Machine-learning estimates, not calculations

[ML-predicted HSE06] MgO (Fm-3m), Ba on Mg's site next to interstitial Cl: binding energy for (Ba_Mg–Cl_i)[0] from Ba_Mg[0] + Cl_i[0] (> 0 is attractive) = 0.4 eV
[ML-HSE06] 3C-SiC (F-43m), vacancy of C next to interstitial Na: binding energy for Fermi energy at the conduction band edge (> 0 is attractive) = 1.33 eV
[estimated HSE06] bixbyite In2O3 (Ia-3), I on O's site next to La on In's site: binding energy for (I_O–La_In)[+1] from I_O[+1] + La_In[0] (> 0 is attractive) = 0.13 eV
[ML-estimated HSE06] α-Al2O3, pair made of N at an interstitial site and F at an interstitial site: binding energy for (F_i–N_i)[+2] from F_i[0] + N_i[+2] (> 0 is attractive) = 1.41 eV
[surrogate HSE06] zinc-blende GaP, pair made of Na at an interstitial site and an O atom occupying a P lattice site: binding energy for (O_P–Na_i)[+2] from O_P[+1] + Na_i[+1] (> 0 is attractive) = -0.16 eV
[surrogate HSE06] diamond cubic Si (Fd-3m, cubic), pair made of Cu at an interstitial site and P at a substitutional site: binding energy for Fermi energy at mid-gap (> 0 is attractive) = -0.41 eV
[ML-predicted HSE06] ordered Hf0.5Zr0.5O2 (Pc, monoclinic), pair made of a Ta atom occupying a Zr lattice site and an Al atom occupying a Zr lattice site, ordered alloy structure: binding energy for (Al_Zr–Ta_Zr)[+2] from Al_Zr[+1] + Ta_Zr[+1] (> 0 is attractive) = 0.08 eV
[estimated HSE06] zinc-blende ZnTe, pair made of a Zn monovacancy and a Te monovacancy: binding energy for (V_Te–V_Zn)[0] from V_Te[+2] + V_Zn[−2] (> 0 is attractive) = 1.7 eV
[estimated HSE06] monoclinic ZrO2 (P2_1/c, monoclinic), pair made of a F atom occupying an O lattice site and an As atom occupying a Zr lattice site: binding energy for (As_Zr–F_O)[+2] from As_Zr[+1] + F_O[+1] (> 0 is attractive) = 0.04 eV
[estimated HSE06] zinc-blende Si0.5Ge0.5, pair made of Fe at an interstitial site and F at an interstitial site, ordered alloy structure: binding energy for (F_i–Fe_i)[+1] from F_i[+1] + Fe_i[0] (> 0 is attractive) = 0.46 eV
[ML-predicted HSE06] cubic Y2O3 (Ia-3, cubic), pair made of K at an interstitial site and a S atom occupying an O lattice site: binding energy for (S_O–K_i)[0] from S_O[0] + K_i[0] (> 0 is attractive) = 0.37 eV
[surrogate HSE06] alpha-quartz SiO2, pair made of Cr at an interstitial site and a Hf atom occupying a Si lattice site: binding energy for (Hf_Si–Cr_i)[−1] from Hf_Si[0] + Cr_i[−1] (> 0 is attractive) = 0.97 eV